Rough figures, taken from calculations and perturbed at random

Formula & Space group & System & Theory & Remark & Result \\
\hline
baddeleyite-type HfO2 & - & In_Hf–Mg_Hf center & approximate DFT-HSE06 & the host may rearrange around In_Hf–Mg_Hf(+1); the host may rearrange around Mg_Hf(+1) & Eb (isolated defects minus complex) for (In_Hf–Mg_Hf)[+1] formed from In_Hf[0] + Mg_Hf[+1] 0.29 eV \\
α-quartz SiO2 & P3221 & Ge on Si's site next to Ge on Si's site & approximate DFT-HSE06 & Ge_Si–Ge_Si(-2) has rearranged away from the named sites; some electrons of Ge_Si–Ge_Si(-2) may be the host's own; the host may rearrange around Ge_Si–Ge_Si(-2) & Eb (isolated defects minus complex) for (Ge_Si–Ge_Si)[-2] formed from Ge_Si[-1] + Ge_Si[-1] 0.49 eV \\
baddeleyite (ZrO2) & - & Si_Zr–Ta_Zr center & approximate DFT-HSE06 & some electrons of Si_Zr–Ta_Zr(-2) may be the host's own; some electrons of Si_Zr(-2) may be the host's own & Eb (isolated defects minus complex) for (Si_Zr–Ta_Zr)[-2] formed from Si_Zr[-2] + Ta_Zr[0] -0.06 eV \\
diamond cubic Si & Fd-3m & As on Si's site next to Zn on Si's site & approximate DFT-HSE06 & - & Eb (isolated defects minus complex) for Fermi energy at the valence band edge 0.87 eV \\
MgO & Fm-3m & B on Mg's site next to Na on Mg's site & approximate DFT-HSE06 & - & Eb (isolated defects minus complex) for (B_Mg–Na_Mg)[0] formed from B_Mg[+1] + Na_Mg[-1] 0.52 eV \\
cubic Y2O3 & Ia-3 & H_i–O_i center & approximate DFT-HSE06 & - & Eb (isolated defects minus complex) for (H_i–O_i)[+1] formed from H_i[+1] + O_i[0] -0.2 eV \\
wurtzite GaN & P63mc & Fe on Ga's site next to Li on Ga's site & approximate DFT-HSE06 & - & Eb (isolated defects minus complex) for neutral pair from neutral constituents 0.26 eV \\
4H-SiC & P6_3mc & Ti_Si–V_C center & approximate DFT-HSE06 & - & Eb (isolated defects minus complex) for (Ti_Si–V_C)[+2] formed from Ti_Si[0] + V_C[+2] 0.68 eV \\
AlN & - & Ga_Al–V_N center & approximate DFT-HSE06 & - & Eb (isolated defects minus complex) for (Ga_Al–V_N)[+2] formed from Ga_Al[0] + V_N[+2] 0.46 eV \\
bixbyite In2O3 & - & Mo_In–Zr_In center & approximate DFT-HSE06 & - & Eb (isolated defects minus complex) for Fermi energy at mid-gap -0.77 eV \\
zinc-blende GaAs & F-43m & S on As's site next to Si on As's site & approximate DFT-HSE06 & - & Eb (isolated defects minus complex) for Fermi energy at the conduction band edge 0.28 eV \\
alpha-Al2O3 & R-3c & Ca on Al's site next to Ga on Al's site & approximate DFT-HSE06 & - & Eb (isolated defects minus complex) for (Ca_Al–Ga_Al)[-1] formed from Ca_Al[-1] + Ga_Al[0] -0.18 eV \\
GaP & - & Mg_Ga–V_P center & approximate DFT-HSE06 & v_P can rearrange into a lower defect & Eb (isolated defects minus complex) for (Mg_Ga–V_P)[-1] formed from Mg_Ga[-1] + V_P[0] 1.38 eV \\
hexagonal La2O3 & - & F_O–Ge_La center & approximate DFT-HSE06 & - & Eb (isolated defects minus complex) for (F_O–Ge_La)[0] formed from F_O[+1] + Ge_La[-1] 0.34 eV \\
β-Si3N4 & - & Hf_Si–O_N center & approximate DFT-HSE06 & - & Eb (isolated defects minus complex) for (Hf_Si–O_N)[+1] formed from Hf_Si[0] + O_N[+1] 0.44 eV \\